formula  space group  theory  E_f [eV/atom]
Sc2GdK3O6  C2/m  ML-DFT-HSE06  -2.83